glassy (Bi2O3)0.449(SiO2)0.551 / ML-r2SCAN+rVV10 (remark: a learned potential made the glass) / mean bond length 2.088 Å
glassy Hf0.79Ca0.21O0.599N0.794 / ML-r2SCAN+rVV10 (remark: a learned potential made the glass) / mean bond length 2.199 Å
glassy Ge40P32Te24S4 / ML-r2SCAN+rVV10 (remark: a learned potential made the glass) / mean bond length 2.487 Å
glassy (Al2O3)0.368(SiO2)0.496(B2O3)0.135 / ML-r2SCAN+rVV10 (remark: a learned potential made the glass) / mean bond length 1.678 Å
glassy (ZnO)0.733(Ga2O3)0.116(MgO)0.105(In2O3)0.047 / ML-r2SCAN+rVV10 (remark: a learned potential made the glass) / mean bond length 1.981 Å
glassy (SiO2)0.63(Al2O3)0.26(Ta2O5)0.11 / ML-r2SCAN+rVV10 (remark: a learned potential made the glass) / mean bond length 1.741 Å
amorphous Sb40Se44B16 / ML-r2SCAN+rVV10 (remark: a learned potential made the glass) / mean bond length 2.556 Å
glassy Ge23Sb51Se26 / ML-r2SCAN+rVV10 (remark: a learned potential made the glass) / mean bond length 2.700 Å
amorphous Al42Zr31Mo27 oxynitride with 50% N / ML-r2SCAN+rVV10 (remark: a learned potential made the glass) / mean bond length 2.034 Å
amorphous Ta47Hf34W19 oxide / ML-r2SCAN+rVV10 (remark: a learned potential made the glass) / mean bond length 1.992 Å
amorphous Ge18Se65S17 / ML-r2SCAN+rVV10 (remark: a learned potential made the glass) / mean bond length 2.330 Å
amorphous C28Si59Fe13 at 2.550 g/cm³ / ML-r2SCAN+rVV10 (remark: a learned potential made the glass) / mean bond length 2.066 Å
amorphous Ta72La28 oxynitride with 13% N / ML-r2SCAN+rVV10 (remark: a learned potential made the glass) / mean bond length 2.170 Å
glassy Sb9Te3Se88 / ML-r2SCAN+rVV10 (remark: a learned potential made the glass) / mean bond length 2.448 Å
glassy (SiO2)0.912(P2O5)0.036(MgO)0.052 / ML-r2SCAN+rVV10 (remark: a learned potential made the glass) / mean bond length 1.630 Å
glassy Ge31As17Se52 / ML-r2SCAN+rVV10 (remark: a learned potential made the glass) / mean bond length 2.418 Å